Every entry in this file is a machine-learned estimate of what the listed functional would return, not a calculated or measured result. Some random noise has been added.

The ML-r2SCAN functional places the dopant segregation energy for Te on the Si sublattice at the plane of contact between CrGe and Si(111) (remark: an idealized interface) at -1.4 eV.
ML-r2SCAN segregation energy (best interface site versus semiconductor bulk, negative values favour pile-up) for an interface between W and Si(001) containing Zn occupying one Si site (remark: an idealized interface): -1.6 eV.
As for the LaGe/SiGe(110) interface with a single Mo interstitial (remark: an idealized interface), the dopant segregation energy (positive if the dopant prefers the semiconductor interior to every interface site) with ML-r2SCAN comes out at about -1.5 eV.
With ML-r2SCAN, the dopant segregation energy (positive if the dopant prefers the semiconductor interior to every interface site) for NiGe (MnP type) on Ge(001) with the S interstitial at the interface (remark: an idealized interface) is -0.7 eV.
System: a single Au interstitial at the boundary between SiGe(110) and a film of YGe (remark: an idealized interface); functional: ML-r2SCAN; energy of segregation (dopant at the optimal interface site minus dopant in the semiconductor): about -1.9 eV.
Turning to the H interstitial located at the SiGe(110)/Pd (fcc) boundary (remark: an idealized interface), the ML-r2SCAN segregation energy (minimum dopant energy over interface sites minus its energy within the semiconductor) amounts to -1.1 eV.
For reference, the ML-r2SCAN segregation energy (negative when the best interface site is more stable than a site inside the semiconductor) for Mg at a site normally held by Si at the plane of contact between amorphous Ti0.6Zn0.4O1.6 and SiGe(001) (remark: an idealized interface; a learned potential made the glass) is -0.5 eV.
This section concerns P at a site normally held by Si at the boundary between Si(001) and a film of GdSi2 (ThSi2 type) (remark: an idealized interface), whose interfacial segregation energy (energy at the preferred interface site, taking the semiconductor interior as zero) in ML-r2SCAN is about -1.89 eV.
Based on ML-r2SCAN, the segregation energy for the CaSi (CrB type)/Si(110) interface with one Ru atom in an interstitial position (remark: an idealized interface) is estimated at -1.65 eV.
